Machine-learning estimates, not calculations

crystal & functional & remark & work of separation [J/m2] \\
\hline
cubic ZrW2(100)/cubic Ir(100) & ML-predicted r2SCAN+rVV10 & - & 6.67 \\
cubic BeTe(100)/monoclinic Cu2SnS3(010) & ML-predicted r2SCAN+rVV10 & - & 1.04 \\
orthorhombic VB(111)/orthorhombic BiInO3(100) & ML-predicted r2SCAN+rVV10 & this method failed a lab check: work of separation & 2.13 \\
cubic Mo(110)/rhombohedral Sb(01-15) & ML-predicted r2SCAN+rVV10 & - & 2.47 \\
tetragonal ZrSiS(001)/tetragonal NbAs(001) & ML-predicted r2SCAN+rVV10 & - & 3.46 \\
cubic ZrN(100)/orthorhombic Na2PtO2(010) & ML-predicted r2SCAN+rVV10 & this method failed a lab check: work of separation & 1.73 \\
Sn(100) in contact with N-terminated antiperovskite-type Ti3AlN(111) & ML-predicted r2SCAN+rVV10 & this method has passed no lab check, and failed one on pairs that react & 1.55 \\
rhombohedral Sb2TeSe2(0001)/orthorhombic Zn2PN3(100) & ML-predicted r2SCAN+rVV10 & - & 0.52 \\
cubic ZrB12(100)/tetragonal Hf3Te2(001) & ML-predicted r2SCAN+rVV10 & - & 0.66 \\
cubic MgCu2(111)/hexagonal Re(10-11) & ML-predicted r2SCAN+rVV10 & - & 4.15 \\
hexagonal Co(10-11)/orthorhombic Zr3AlN(010) & ML-predicted r2SCAN+rVV10 & - & 4.46 \\
cubic ZrOS(110)/cubic Rb2Se(110) & ML-predicted r2SCAN+rVV10 & - & 1.04 \\
tetragonal Cu2CdGeTe4(001)/cubic NaCl(100) & ML-predicted r2SCAN+rVV10 & - & 0.23 \\
Cmcm Pd3S(111) on P-3m1 HfS2(0001) & ML-predicted r2SCAN+rVV10 & this method failed a lab check: work of separation & 1.09 \\
monoclinic Pd7Se2(001)/orthorhombic YGe3(010) & ML-predicted r2SCAN+rVV10 & - & 3.68 \\
orthorhombic NiSi(111)/cubic TaRuSb(100) & ML-predicted r2SCAN+rVV10 & this method failed a lab check: work of separation & 3.09 \\